Surrogate-model predictions for known or invented materials (not calculations).

- (0 1 0) monoclinic GaIn2Ni3 surface (C2/m): ML-r²SCAN work function 4.5 eV
- Mo(110) on ZnF2(100) (rutile structure): ML-r²SCAN+rVV10 (remark: this method failed a lab check) work of separation 1.6 J/m²
- (0 1 0) orthorhombic TmCsGeS3 surface (Cmcm): ML-r²SCAN+rVV10 (remark: 4f levels left out) ionization potential 2.4 eV
- Cu(001) on TiO2(110) (rutile structure): ML-r²SCAN+rVV10 (remark: this method failed a lab check) work of separation 1.4 J/m²
- cubic AlN (Fm-3m), diffusion of interstitial Al, ion charge: 3, path: the easiest: ML-HSE06 on a learned potential's paths migration barrier 1.3 eV
- ErPt2/H-terminated diamond(110) Schottky junction: ML-r²SCAN with HSE06 band edges (remark: this method failed a lab check; 4f levels left out) electron barrier 4.6 eV
- tetragonal MoSrO4 (I41/a), Cl_O defect: ML-r²SCAN with HSE06 band edges (remark: further charges may be stable) transition level above valence band (+1/0) 3.5 eV
- rhombohedral SnMgO3 (R-3): ML-r²SCAN mean linear thermal expansion at 300 K 7 ppm/K